# Values estimated by a neural network

BeSe(110) [F-43m] on an AgInS2(101) [I-42d] substrate
functional: ML-r2SCAN+rVV10
shortest distance across: 2.02 Å

K2Se(111) [Fm-3m] on a BaAl2O4(0001) [P6_322] substrate
functional: ML-r2SCAN+rVV10
shortest distance across: 2.47 Å